Surrogate-model predictions for real and hypothetical materials:

ML-r²SCAN+U shifted to the HSE06 gap run on Li6FeO5Br (space group C2, monoclinic) finished: refractive index nc at 589 nm = 2.12
ML-r²SCAN+rVV10 shifted to the HSE06 gap run on Ba4Y2Cd3O10 (space group Cmc21) finished: refractive index nc at 589 nm = 2.04
ML-r²SCAN shifted to the HSE06 gap run on LiCa2GaF8 (space group Cmmm) finished: refractive index nc at 589 nm = 1.42
ML-r²SCAN+rVV10 shifted to the HSE06 gap run on Rb2HgBr4 (space group Cmmm, orthorhombic) finished: refractive index nc at 589 nm = 1.84
ML-r²SCAN+rVV10 shifted to the HSE06 gap run on Ga2TeSe2 (space group I41md, tetragonal) finished: refractive index nc at 589 nm = 2.81
ML-r²SCAN shifted to the HSE06 gap run on Mg3Ni6Ir2RuO15 (space group P21, monoclinic) finished: refractive index nc at 589 nm = 2.29
ML-r²SCAN shifted to the HSE06 gap run on Ba2InGaO5 (space group Cm, monoclinic) finished: refractive index nc at 589 nm = 1.98
ML-r²SCAN shifted to the HSE06 gap run on Na8CeO6 (space group Cm, monoclinic) finished: refractive index nc at 589 nm = 1.75
ML-r²SCAN shifted to the HSE06 gap run on Ba2MgMoN4 (space group Pmmn, orthorhombic) finished: refractive index nc at 589 nm = 2.56
ML-r²SCAN+rVV10 shifted to the HSE06 gap run on Rb2PoBr6 (space group P-31m, trigonal) finished: refractive index nc at 589 nm = 2.20
ML-r²SCAN shifted to the HSE06 gap run on SrO2 (space group Pnnm, orthorhombic) finished: refractive index nc at 589 nm = 1.74
ML-r²SCAN shifted to the HSE06 gap run on KCuUS3 (space group Cmcm, orthorhombic) finished: refractive index nc at 589 nm = 2.69
ML-r²SCAN+U shifted to the HSE06 gap run on Rb2Cr2O(PO4)2 (space group Pnma, orthorhombic) finished: refractive index nc at 589 nm = 1.70
ML-r²SCAN+rVV10 shifted to the HSE06 gap run on Rb2TlCaBr5 (space group Cmc21, orthorhombic) finished: refractive index nc at 589 nm = 1.84
ML-r²SCAN+rVV10 shifted to the HSE06 gap run on RbKLi4Sb2 (space group Pmm2, orthorhombic) finished: refractive index nc at 589 nm = 3.08
ML-r²SCAN+U shifted to the HSE06 gap run on InFeO3 (space group R3m, rhombohedral) finished: refractive index nc at 589 nm = 2.16
ML-r²SCAN shifted to the HSE06 gap run on K3WO3F3 (space group R3, rhombohedral) finished: refractive index nc at 589 nm = 1.59
ML-r²SCAN+rVV10 shifted to the HSE06 gap run on GaSeCl (space group Pnnm, orthorhombic) finished: refractive index nc at 589 nm = 2.33
ML-r²SCAN+rVV10 shifted to the HSE06 gap run on C8H8BrN3O2S (space group P-1, triclinic) finished: refractive index nc at 589 nm = 1.85
ML-r²SCAN+rVV10 shifted to the HSE06 gap run on Ag2TeBr6 (space group R-3) finished: refractive index nc at 589 nm = 2.56
ML-r²SCAN+rVV10 shifted to the HSE06 gap run on BaCrCsSe3 (space group P21/m, monoclinic) finished: refractive index nc at 589 nm = 2.60
ML-r²SCAN+rVV10 shifted to the HSE06 gap run on B14H18N3OP (space group Cmc21, orthorhombic) finished: refractive index nc at 589 nm = 1.80
ML-r²SCAN shifted to the HSE06 gap + spin-orbit coupling run on Fr3K6Co3Sn4B4O16 (space group I4/mmm, tetragonal) finished: refractive index nc at 589 nm = 2.06
ML-r²SCAN+rVV10 shifted to the HSE06 gap run on Cs2ZrIBr5 (space group I4mm, tetragonal) finished: refractive index nc at 589 nm = 2.06
ML-r²SCAN shifted to the HSE06 gap run on MgZrNi2Bi2 (space group I-42d, tetragonal) finished: refractive index nc at 589 nm = 4.58
ML-r²SCAN shifted to the HSE06 gap run on Rb4Hf2Ge3O12 (space group R-3c, rhombohedral) finished: refractive index nc at 589 nm = 1.77
ML-r²SCAN shifted to the HSE06 gap run on ScTi2InCu4S8 (space group I-42m, tetragonal) finished: refractive index nc at 589 nm = 3.43
ML-r²SCAN shifted to the HSE06 gap run on K2Cu2Be2Si3O11 (space group Imma) finished: refractive index nc at 589 nm = 1.63
ML-r²SCAN+rVV10 shifted to the HSE06 gap run on RuBi4Br2 (space group C2/m, monoclinic) finished: refractive index nc at 589 nm = 4.07
ML-r²SCAN+rVV10 shifted to the HSE06 gap run on Rb6OBr4 (space group R-3c, rhombohedral) finished: refractive index nc at 589 nm = 1.66
ML-r²SCAN shifted to the HSE06 gap run on Tl3PuO4 (space group Cmmm, orthorhombic) finished: refractive index nc at 589 nm = 2.65
ML-r²SCAN shifted to the HSE06 gap run on FrGaSiO4 (space group Pna21, orthorhombic) finished: refractive index nc at 589 nm = 1.65